Estimates, from a fitted model

# ML-estimated band gap [electron volts]
CsLiZnO2: 4.22
Cd0.4Zn0.6Se: 2.18
TlTe3: 0.45
P2_13 Rb2Cu3Cd2F12: 3.77
SrIn0.04Bi0.96ClO2: 3.50
FeSi(OH)6: 3.47
Ga8Er9P3S18Se3: 2.22
Dy(GaS2)3: 2.77
NaLa2NbO6: 3.98
Al0.91Ga0.09Sb0.467As0.533: 1.58
KTaSiS5: 1.98
Tl0.8Sc0.89Sn0.11Se2: 1.03
H9RhN3Br3: 2.44
GdK3Sc4O12: 4.32
GeHg4Cu2Te4Se3: 0.39
Rb2PdF4: 2.99